Estimates from a network trained on simulations:

Formula & Method & Remark & E$_c$ − E$_F$ at the interface [eV] \\
\hline
interface between Ti$_2$Ga$_3$ and ZnO(0001) & ML-r²SCAN with HSE06 band edges & this method failed a lab check & -0.88 \\
interface between PtIn$_2$ and Si(001), with B segregation & ML-r²SCAN with HSE06 band edges & this method failed a lab check & 0.79 \\
interface between Y$_5$Ge$_3$ and Si(111) & ML-r²SCAN with HSE06 band edges & this method failed a lab check & 0.25 \\
interface between LaB$_6$ and GaN(10-10) & ML-r²SCAN with HSE06 band edges & this method failed a lab check & 0.83 \\
interface between NbSn$_2$ and AlN(000-1) & ML-r²SCAN with HSE06 band edges & this method failed a lab check & 2.80 \\
interface between TaRu and Si(001), with C segregation & ML-r²SCAN with HSE06 band edges & this method failed a lab check & 0.58 \\
interface between ErGa$_2$ and GaSb(001) & ML-r²SCAN with HSE06 band edges & this method failed a lab check; 4f levels left out & 0.25 \\
interface between Ti$_2$In$_5$ and SiGe(001) & ML-r²SCAN with HSE06 band edges & this method failed a lab check & 0.59 \\
interface between Au$_2$Ga and Si(111) & ML-r²SCAN with HSE06 band edges & this method failed a lab check & 0.77 \\
interface between HfGe$_2$ and AlGaN$_2$(10-10) & ML-r²SCAN with HSE06 band edges & this method failed a lab check & 1.41 \\
interface between PtAl$_2$ and BeTe(001) & ML-r²SCAN with HSE06 band edges & this method failed a lab check & 1.79 \\
interface between LaCu$_2$ and 3C-SiC(110) & ML-r²SCAN with HSE06 band edges & this method failed a lab check & 0.69 \\
interface between YNi$_3$ and c-BN(110) & ML-r²SCAN with HSE06 band edges & this method failed a lab check & 2.55 \\
interface between Er$_3$Si$_5$ and BP(110) & ML-r²SCAN with HSE06 band edges & this method failed a lab check; 4f levels left out & 1.44 \\
Ir2Si on β-Ga2O3(100) & ML-r²SCAN with HSE06 band edges & this method failed a lab check & 0.54 \\
interface between Nb$_6$C$_5$ and Ge(001) & ML-r²SCAN with HSE06 band edges & this method failed a lab check & 0.52 \\